Surrogate-model predictions

At the ML-HSE06 level, a Cd_Hf substitution paired with a Zr vacancy in HfZrO4 in Pc (an ordered alloy) (remark: shallow levels aren't counted) shows a thermodynamic charge transition level (-3/-4) from the valence band of 2.15 eV. At the estimated HSE06 level, the Te_O substitutional defect with the O_i defect as its nearest neighbour in monoclinic HfO2 in P21/c (remark: shallow levels aren't counted) shows a ε(0/-2) above the valence band maximum of 3.14 eV. According to surrogate HSE06, the Nb_Ti-S_O pair in anatase TiO2 (remark: shallow levels aren't counted) has a transition level above valence band (+7/+5) of 1.68 eV. According to estimated HSE06, the Ge_Si-In_Si complex in sinoite (Si2N2O) (remark: shallow levels aren't counted) has a position of the 0/-1 level above the VBM of 0.98 eV. According to ML-HSE06, a vacant Ga site next to an O_i interstitial in wurtzite GaN (remark: shallow levels aren't counted) has a +2/+1 ionization level above the VBM of 0.21 eV. At the ML-HSE06 level, Au on Si's site next to Zn on Si's site in diamond cubic Si in Fd-3m (remark: shallow levels aren't counted) shows a (0/-1) level measured from the valence band maximum of 0.38 eV. According to ML-HSE06, a nearest-neighbor pair of a fluorine atom occupying an arsenic site and chlorine replacing an arsenic atom in c-BAs (remark: shallow levels aren't counted) has a transition level above valence band (+1/0) of 0.83 eV. According to ML-estimated DFT-HSE06, Sn on Al's site next to interstitial vanadium (V, which isn't a vacancy) in wurtzite AlN in P63mc (remark: shallow levels aren't counted) has a (−/2−) thermodynamic transition level above the valence band edge of 5.55 eV. According to ML-estimated HSE06, an interstitial O atom next to Mg at a site normally held by C in diamond (C) (remark: shallow levels aren't counted) has a +1/0 ionization level above the VBM of 1.21 eV. According to ML-estimated HSE06, Ag on Cd's site next to Ag on Cd's site in zinc-blende CdTe (remark: shallow levels aren't counted) has a -1/-2 ionization level above the VBM of 0.54 eV. According to surrogate HSE06, an interstitial Li atom and C at an interstitial site on neighbouring sites in wurtzite BeO (remark: shallow levels aren't counted) has a -1/-3 thermodynamic level (from VBM) of 9.37 eV. At the ML-predicted HSE06 level, one Sb atom in place of a host In atom adjacent to a single N atom replacing O in bixbyite In2O3 in Ia-3 (remark: shallow levels aren't counted) shows a ε(+5/+4) above the valence band maximum of 0.61 eV.